Ti12MnCrRh2 (P3) by ML-DFT (r2SCAN) => interband ε2 (1.5 eV) 32
Ca5Si2Bi (I4/mcm) by ML-DFT (r2SCAN) => interband ε2 (1.5 eV) 8
Mg4P3 (I-43d) by ML-r²SCAN+rVV10 => interband ε2 (1.5 eV) 2.6
La4RhTe3 (P2/c) by ML-r²SCAN+rVV10 => interband ε2 (1.5 eV) 5.0
ScCo6Si4 (P-6m2) by ML-DFT (r2SCAN) => interband ε2 (1.5 eV) 27
HfNbCr2GaCo11 (P63/mmc) by ML-DFT (r2SCAN) => interband ε2 (1.5 eV) 39
EuSnGe (Imm2) by ML-DFT (r2SCAN) => interband ε2 (1.5 eV) 21
La4Ta6V2Si9 (P-6m2) by ML-DFT (r2SCAN) => interband ε2 (1.5 eV) 25
SrLa16Zn4Ir7 (Pmmn) by ML-DFT (r2SCAN) => interband ε2 (1.5 eV) 23
SrMg2RhFe (P4/mmm) by ML-DFT (r2SCAN) => interband ε2 (1.5 eV) 15
Pd5AuIn2 (Pbam) by ML-DFT (r2SCAN) => interband ε2 (1.5 eV) 41
Ca2Ag4Ge3Bi (P3) by ML-DFT (r2SCAN) => interband ε2 (1.5 eV) 16